Estimates, from a fitted model

# ML-estimated Debye temperature [kelvins]; ML-estimated thermal conductivity [W/(cm K)]; ML-estimated volume per atom [Å³]
SiPrIr = 211, 0.096, 20.7
Co3GeN = 365, 0.084, 10.55
CaMg2Ir = 263, 0.334, 21.7
Ca2PrO6Re (#14) = 436, 0.0215, 13.24
Ba0.33Sr0.67Pb3 = 132, 0.133, 31.7
Ba3Li3Gd3Lu4Te15 = 178, 0.0072, 31.4
Zn2RhO4 = 407, 0.0432, 10.79
MgSi3Pt = 369, 0.207, 16.59
Sr2GaC = 265, 0.0267, 26.0
HfWCd = 263, 0.244, 19.18
CuO0.99F0.01 = 335, 0.070, 10.56
Zr4Mn2O = 307, 0.0352, 17.01
Y4AlS8 = 329, 0.0174, 22.5
LaFeAsO0.93F0.07 = 316, 0.0324, 17.74
Li0.7Cs0.3Br = 178, 0.0065, 28.7
LaCu0.97Sb1.6P0.4 = 248, 0.154, 23.5
V2CuO4 = 494, 0.0359, 10.44
Al7Ti3 = 628, 0.354, 15.95
LiZn3Ru4O12 = 485, 0.0358, 10.51
Cr0.88Fe0.12 = 574, 0.117, 11.98
Ca0.2Sr0.8Pd3P = 233, 0.163, 17.64
Na2Be2NbP3 = 419, 0.063, 16.92
Cu4As1.9P0.1O9 = 385, 0.0313, 11.97
Li14Tl5Se10 = 190, 0.0105, 21.2
Sc2O = 538, 0.121, 15.32
Sm0.08Nd0.92Ce = 145, 0.078, 33.6
Nb0.44Mo0.56B2 = 788, 0.62, 8.67
CrSnS3 = 272, 0.0153, 20.1
HfHg2 = 185, 0.168, 20.5
SrCr2Si2 = 382, 0.058, 18.82
SrAuIn (#194) = 193, 0.184, 26.1
GdV13 = 348, 0.141, 15.02